These calculated values have been blurred a little, so none is exact.

Next is the hexagonal Ti<sub>2</sub>AlC (0001)/hexagonal Ti<sub>2</sub>GaC (0001) interface, where approximate r2SCAN+rVV10 puts the W<sub>sep</sub> at 4.2 J/m².
For Cu3Au(111) on WSi2(101) (molybdenum disilicide structure), the W<sub>sep</sub> at the approximate r2SCAN+rVV10 level of theory is about 2.7 J/m².
As for the trigonal CaMg<sub>2</sub>As<sub>2</sub> (10-11)/zinc-blende BeTe (110) interface, the W<sub>sep</sub> with approximate r2SCAN+rVV10 comes out at about 0.32 J/m².
In this work, the W<sub>sep</sub> for the L12 NbIr<sub>3</sub> (111)/trigonal CaMg<sub>2</sub>Bi<sub>2</sub> (0001) interface (remark: this method failed a lab check: work of separation) at the approximate r2SCAN+rVV10 level is 1.73 J/m².
Next is the trigonal Co<sub>2</sub>AlSi<sub>2</sub> (0001)/hexagonal V<sub>2</sub>AlC (0001) interface, where approximate r2SCAN+rVV10 puts the W<sub>sep</sub> at about 4.49 J/m².
If approximate r2SCAN+rVV10 is used for the rhombohedral InSe (0001)/tetragonal MgF<sub>2</sub> (101) interface, the resulting W<sub>sep</sub> is 0.07 J/m².
Estimated W<sub>sep</sub> for P6/mmm LaZn5(10-10) on P6/mmm YSi2(10-11) (approximate r2SCAN+rVV10): 1.8 J/m².
Approximate r2SCAN+rVV10 W<sub>sep</sub> for the γ′-Cu<sub>3</sub>Al (100)/rhombohedral NiTiO<sub>3</sub> (0001) interface (remark: this method failed a lab check: work of separation): 1.50 J/m².
The approximate r2SCAN+rVV10 result for the W<sub>sep</sub> of the NaCl-type ThGe (100)/NaTl-type LiGa (100) interface is about 1.4 J/m².
With the approximate r2SCAN+rVV10 functional, the W<sub>sep</sub> for the orthorhombic Pd<sub>3</sub>Te<sub>2</sub> (010)/hexagonal Co (10-10) interface works out to 2.53 J/m².
We consider P42/mnm MoO2(001) on Fm-3m Cu(100), for which the approximate r2SCAN+rVV10 W<sub>sep</sub> is about 1.9 J/m².
